Predictions of a model fitted to DFT for real and hypothetical materials (not simulated directly).

With ML-r²SCAN, we obtain for Zr8Te3Pd2 in C2/m a spectral extent of optical hyperbolicity of 0.00 eV.

With ML-r²SCAN, we obtain for YSbO$_{4}$ in C2, monoclinic a zero-point energy (ZPE) of 69 meV per atom.

With ML-r2SCAN+rVV10 with HSE06 band edges, we obtain for Fm-3m ScS(100) on P-3m1 ZrS2(0001) (remark: this method failed a lab check) a hole Schottky barrier of 1.5 eV.

With ML-r2SCAN+rVV10, we obtain for C$_{8}$H$_{7}$WO$_{4}$ in P2$_{1}$/c, monoclinic a volume of 11 Å3/atom.

Calculations on Ba$_{8}$Pd$_{2}$Pt$_{6}$Pb$_{3}$ in P$\bar{4}$m2, tetragonal with ML-r2SCAN+rVV10 yield an imaginary part of the interband dielectric function at 3 eV of 11.

With ML-r²SCAN, we obtain for Ba2YTaO6 in Fm-3m a Pugh's ratio B/G of 1.7.

With ML-HSE06, we obtain for Na$_{3}$Zr$_{2}$Cu$_{3}$O$_{7}$ in I4$_{1}$, tetragonal a predicted minimum direct band gap of 3.6 eV.

Calculations on LaCdAsSe in P3m1, trigonal with ML-DD-r2SCANH with spin-orbit coupling yield a DD-r²SCANH E$_{g}$(min. direct) − E$_{g}$(fundamental) of 0.22 eV.

Calculations on Y$_{2}$Si$_{3}$NiGePd$_{3}$ in P$\bar{4}$m2, tetragonal with ML-r²SCAN yield a volume-normalized absorption cross section of a small nanosphere in water (700–1350 nm) of 7.1 μm²/μm³.

Calculations on C11H14I2S in P21 with ML-r2SCAN+rVV10 yield a transverse speed of sound of 1.4 km s⁻¹.

Calculations on AgCoInF$_{6}$ in P$\bar{3}$1c, trigonal with ML-r2SCAN+U shifted to the HSE06 gap yield a photon energy at which the direct absorption coefficient reaches 1 μm⁻¹ of 4.1 eV.

With ML-r²SCAN, we obtain for AlTi$_{3}$N$_{5}$ in Pm, monoclinic a theoretical density of 4.1 g/cm³.

Calculations on Sr3RhCu in Pmmn with ML-r²SCAN yield an elastic stiffness constant C$_{33}$ of 39 GPa.

With ML-r²SCAN, we obtain for a neutral missing Hf atom (v$_{Hf}$) in HfCrB$_{3}$ in Cmcm, orthorhombic (under hafnium-rich conditions) a ΔM$_{tot}$ of 0.1 μB.

With ML-r²SCAN, we obtain for La$_{3}$Lu$_{2}$Si$_{2}$BrO$_{11}$ in P$\bar{1}$, triclinic (300 K) a frequency at which the normalised accumulated lattice thermal conductivity reaches 90% of 171 cm^-1.

Calculations on the Pb(001)/LaAlO$_{3}$(10$\bar{1}$0) (rhombohedral perovskite structure) interface with ML-r2SCAN+rVV10 (remark: this method failed a lab check) yield a Young–Dupré contact angle of 93 °.

With ML-r2SCAN+U, we obtain for Mn$_{8}$O$_{13}$ in R$\bar{3}$, rhombohedral a splitting between the lowest CB and the next like-spin CB of 0.0 eV.

With ML-r²SCAN, we obtain for TaCrSi in P$\bar{6}$2m, hexagonal a Curie–Weiss temperature of 567 K.

Calculations on Mo2PdSn3 in Pmm2 with ML-r²SCAN yield an imaginary part of the interband dielectric function at 1 eV of 27.

Calculations on ordered K$_{2}$Zn$_{3}$Si$_{0.5}$Sn$_{0.5}$P$_{4}$ in P$\bar{1}$, triclinic with ML-r2SCAN and r2SCAN+rVV10 yield an ε$_{ion}$ of 6.

With ML-r2SCAN with HSE06 band edges, we obtain for interstitial Se (Se$_{i}$) in Sr$_{2}$ZnSe$_{3}$ in Pnma, orthorhombic (under the most favorable growth conditions for the defect) (remark: further charges may be stable) a defect formation energy ΔH$_{D}$,q (q = +2, E$_{F}$ = E$_{V}$) of 0.7 eV.

Calculations on SrScSbO in P6$_{3}$mc, hexagonal with ML-HSE06 yield an electronic polarizability α$_{e}$ of 16 Å³ per formula unit.

Calculations on NdNi4Hg2Ir in Imma with ML-r²SCAN yield a bulk resistivity times mean free path along the axis where the product is largest of 25 ×10⁻¹⁶ Ω m².

With ML-r²SCAN, we obtain for Ni$_{6}$AuGe in P4/mmm, tetragonal a density of states at the Fermi level of 0.9 per eV per atom.

Calculations on NbMg4Co in F-43m with ML-r²SCAN yield a plasmonic figure of merit −ε′/ε″ at 633 nm of 0.1.

With ML-r²SCAN, we obtain for TlAg$_{2}$BO$_{3}$ in Pmmn, orthorhombic an averaged LO-phonon energy E$_{LO}$ of 26 meV.

Calculations on the Ge$_{1-x}$Sn$_{x}$ (x = 0.125)/In$_{x}$Ga$_{1-x}$As (x = 0.6875) heterojunction, (001) orientation, at the in-plane lattice constant of GaAs with ML-HSE06 + SOC yield a predicted energy gap of Ge$_{0.875}$Sn$_{0.125}$ of 0.32 eV.

With ML-r2SCAN+rVV10 shifted to the HSE06 gap, we obtain for Ac$_{2}$La$_{4}$MgTe$_{10}$ in R$\bar{3}$m, rhombohedral a Δn (long-wavelength limit) of 0.04.

Calculations on BiAl2Se4 in P4/nnc with ML-r2SCAN+rVV10 and r2SCAN yield an averaged LO-phonon energy E$_{LO}$ of 24 meV.

Calculations on ordered Ba$_{1.5}$Sr$_{0.5}$AmSbO$_{6}$ in R3, rhombohedral with ML-r²SCAN yield a hole eff. mass (ab plane) of 6 mₑ.

With ML-r²SCAN, we obtain for CaIn3Sb2P in P3 a bulk resistivity times mean free path along the axis where the product is largest of 410 ×10⁻¹⁶ Ω m².

Calculations on AuO in C2/m, monoclinic with ML-r2SCAN+rVV10 yield a maximum plasma energy ħω_p of 1.5 eV.